# Values estimated by a neural network for real and hypothetical materials

With ML-r2SCAN, we obtain for Ag₄BiIn₃O₁₆Sr₈(010) in Pc an ionization energy of 4.18 eV.
Calculations on melt-quenched amorphous Hf₀.₇₈Si₀.₁₅Al₀.₀₇O₁.₉₆₅ with ML-r2SCAN with HSE06's shift (remark: a learned potential made the glass; this method failed a lab check) yield a predicted Tauc gap of 5.65 eV.
Calculations on Li(110) on ZrSi(210) (FeB structure) with ML-r2SCAN+rVV10 (remark: this method failed a lab check) yield a work of separation of 1.74 J/m².
Calculations on CsLuBeSe3 in Cmcm with ML-r2SCAN and r2SCAN+rVV10 yield a static dielectric constant of 10.1.
Calculations on an Y vacancy defect in O₅SiY₂ in P2₁/c (in the growth regime where the defect forms most readily) with ML-r2SCAN with HSE06 band edges (remark: further charges may be stable) yield a formation energy with Fermi level in mid gap of 0.85 eV.
Calculations on NbAs(001) on a NaScO₂(0001) substrate with ML-r2SCAN+rVV10 (remark: this method failed a lab check) yield a work of separation of 0.50 J/m².
With ML-HSE06, we obtain for a K-on-Ba substitution in BaNbO₆Sb in P-31c (remark: further charges may be stable) a transition level above valence band (+1/0) of 0.60 eV.
With ML-r2SCAN, we obtain for Fe₄Pd₅V in P4/mmm a plasma frequency of 4.98 eV.
With ML-HSE06 with spin–orbit coupling, we obtain for a ZnₓCd₁₋ₓTe (x = 0.5)/CdTe heterostructure, (001) orientation, at the in-plane lattice constant of CdSe₀.₃₁₂₅Te₀.₆₈₇₅ (remark: this method failed a lab check) an electron barrier from the first layer into the second of -0.21 eV.
Calculations on CsS₂Sc in P3₁21 with ML-r2SCAN yield an electronic permittivity by r2SCAN of 3.93.
Calculations on an InₓAl₁₋ₓAs (x = 0.5625)/Zn₀.₃₁₂₅Cd₀.₃₇₅Mg₀.₃₁₂₅S₀.₆₈₇₅Se₀.₃₁₂₅ heterostructure, (001) orientation, at the in-plane lattice constant of InP with ML-HSE06 with spin–orbit coupling (remark: this method failed a lab check) yield an electron barrier from the first layer into the second of 0.02 eV.
With ML-r2SCAN+rVV10, we obtain for BiLiNpS₄ in Imma a formation energy of -1.27 eV per atom.
With ML-r2SCAN, we obtain for Cs₂S₂O₃·H₂O in C2/m an electronic permittivity of 2.64.
With ML-r2SCAN+U and HSE06, we obtain for O₄₈SbW₁₂Y₁₁ in Cm an electronic permittivity of 4.78.
With ML-r2SCAN+rVV10, we obtain for AlNaSTe in P-3 an electron effective mass of 0.42 electron masses.
Calculations on Ni₃Pt₁₀Si₃₁Ti₂₈ in F222 with ML-r2SCAN yield a predicted band gap of 0.00 eV.